Task: estimate the ML-r2SCAN result for the (001) lithium dichromate surface (P-1, No. 2).
Answer: surface energy σ 0.2 J m⁻²

Task: estimate the ML-r²SCAN+rVV10 result for a Bi (0001) contact to MoS2 monolayer.
Answer: work of adhesion W_adh for rigid separation 0.3 J m⁻²